Estimated by a model fitted to DFT

Within estimated r²SCAN+rVV10, a Fm3̄m PaAs (100)/Pm3̄m trinickel silicide (111) stack is found to have a work of separation of 3 J/m². Within estimated r²SCAN+rVV10, an I4/mcm Hf₂Ge (101)/P6/mmm NdGa₂ (101̄2) stack is found to have a work of separation of 2.6 J/m². a P6₃/mmc Zr₂InN (0001)/R3̄c gallium fluoride (101̄4) stack was studied in estimated r²SCAN+rVV10 (remark: this method failed a lab check: work of separation), where its work of separation equals 3.6 J/m². a lanthanum (111)/Re-ended rhenium diboride (0001) stack was studied in estimated r²SCAN+rVV10 (remark: this method has passed no lab check, and failed one on pairs that react), where its work of separation equals 3.1 J/m².